Values estimated by a neural network for real and hypothetical materials (not calculations):

1. Cr2InC (P63/mmc), (10-10) surface: ML-BEEF-vdW, on RPBE's structures adsorption energy of H by BEEF-vdW -0.07 eV
2. Ag2Ir2O7 (Imma), (001) surface: ML-RPBE adsorption energy of H by RPBE -1.64 eV